Estimates, from a fitted model

For each compound: ML-estimated thermal conductivity [W/(m K)]; ML-estimated θ_D [kelvin]; ML-estimated melting point [K]; ML-estimated bulk modulus B [GPa]; ML-estimated average volume per atom [Å^3]
Y2Sc6Mn3HgS16 | 1.82 307 1630 77 21.3
KCo2P12 | 7.2 522 1210 80 17.05
SrGa2SiTe6 | 0.62 176 1020 29 31.8
CaGeS6Y2 | 1.47 318 1456 60 22.2
BaAl2GeSe6 | 0.69 223 1220 35 26.6
Li2O6SZr | 3.14 567 1440 90 10.81
BaBiOSe | 1.02 185 1321 45 26.8
MgGeAs2 (magnesium germanium arsenide) | 8.4 296 1056 63 24.3
CdIBr | 0.82 132 772 19 32.5
Bi2ClS4Tb | 0.70 220 1258 51 23.9
Sc0.37Yb1.63Si2O7 | 3.92 513 2132 150 12.31
Al2MgTe4 (I-4, tetragonal) | 2.34 206 1256 32 31.4
LiO6ScTe2 | 1.56 318 1208 47 14.34
BeO5Zn4 (I-4) | 13.1 494 1967 150 10.74
LiCaP0.25As0.75 | 3.06 407 1589 47 20.4
Ag9LiTe5 | 0.229 144 1069 50 23.3
Zr0.42Y0.58O1.926 | 2.68 570 2610 160 12.86
Cd0.94TeZn0.06 | 3.08 163 1278 42 33.0
MnO6PdSn2 | 5.00 408 1516 170 11.82
Al4As3K3Se12 | 0.87 178 870 18 28.2
Ni3Sb4Ti3 | 4.58 362 1526 120 17.22
AgNdO2 | 4.73 255 1970 100 18.19
MoNiO2 | 34.3 438 1670 180 10.72
Ga1.43Sb0.57Se0.03 | 9.8 227 589 53 23.1
Mn0.1Zn0.9Se | 4.62 256 1543 64 22.9
Pd3S2Sb2 | 10.0 189 988 76 19.46
Ca1.004Mg0.982V0.0027Fe0.0083Mn0.003C2O6 | 5.8 578 1309 100 10.60
Bi5NaS8 | 0.73 197 1038 45 25.0
In2Ni | 101 268 1048 90 18.86
As2BeSi | 63 457 1697 90 18.75
Li0.26Ag0.74AlSe2 | 0.68 221 1196 51 23.7
Ge0.74Sn0.26Te | 1.12 192 807 34 28.6